{"formula": "Rh2ZnGe", "sg": "Fm-3m", "xc": "ML-r2SCAN meta-GGA", "shear modulus [GPa]": 60}
{"formula": "non-crystalline 74.7SiO₂–20.5B₂O₃–4.8CaO (mol%)", "xc": "ML-r2SCAN with HSE06's shift", "remark": "a learned potential made the glass; this method failed a lab check", "estimated Tauc gap [eV]": 7.79}
{"formula": "Cr (110)/MgTiO₃ (10−14) interface", "xc": "ML-r2SCAN+rVV10", "remark": "this method failed a lab check", "work of separation [J/m²]": 1.81}
{"formula": "Ge2 N3 Rb1", "sg": "Pmm2", "xc": "ML-r2SCAN meta-GGA", "mean lattice thermal conductivity with one isotope of each element at 300 K by the Boltzmann equation in r2SCAN [W/(m K)]": 16.7}
{"formula": "ScGa on O-terminated diamond(110)", "xc": "ML-r2SCAN with HSE06 band edges", "remark": "this method failed a lab check", "electron barrier [eV]": 3.38}
{"formula": "non-crystalline 75.8SnO₂–15.5Ga₂O₃–8.7In₂O₃ (mol%)", "xc": "ML-r2SCAN+rVV10", "remark": "a learned potential made the glass", "Young's modulus [GPa]": 128}
{"formula": "Ir (001)/SrMoO₄ (001) interface", "xc": "ML-r2SCAN+rVV10", "remark": "this method failed a lab check", "work of separation [J/m²]": 1.10}
{"formula": "LaCuOSe (100) [P4/nmm] on GaAs (111)B [F-43m]", "xc": "ML-r2SCAN+rVV10 with HSE06 band edges", "valence offset (film less substrate) [eV]": -0.58}